Output of a DFT surrogate for possibly hypothetical materials:

| Formula | Symmetry | Functional | Universal anisotropy index (5G_V/GR + KV/KR − 6) |
|---|---|---|---|
| MgSi4C4O | Cm | ML-r2SCAN+rVV10 | 0.279 |
| Cs4GaCoH4F16 | Pca21 | ML-r2SCAN+U | 0.42 |
| V3Sb2O9 | P4bm | ML-r2SCAN+U+rVV10 | 2.14 |
| Ru2NbY2 | Fdd2 | ML-DFT (r2SCAN) | 0.46 |
| OFe6P4 | P-6m2 | ML-DFT (r2SCAN) | 0.137 |
| LiCaFeSiF11 | P1 | ML-r2SCAN+U | 4.1 |
| ThCl4 | I41/a | ML-r2SCAN+rVV10 | 1.28 |
| YGeTaO6 | P4_2nm | ML-DFT (r2SCAN) | 1.23 |
| Al5CaAg3O10 | P-1 | ML-DFT (r2SCAN) | 5.2 |
| Co24Fe5Lu2B12C2 | Amm2 | ML-DFT (r2SCAN) | 0.139 |
| Ir2NiGaSc5Hf | R3m | ML-DFT (r2SCAN) | 0.280 |
| CuTi3Hf2 | R-3m | ML-DFT (r2SCAN) | 0.253 |
| Ir4LaSr | F-43m | ML-DFT (r2SCAN) | 0.213 |
| Sc4Cu21Sn3Pd4 | P21212 | ML-DFT (r2SCAN) | 0.281 |
| Y4ZnInRh2 | I4mm | ML-DFT (r2SCAN) | 0.249 |
| MnAl4O8 | C2/m | ML-r2SCAN+U | 0.49 |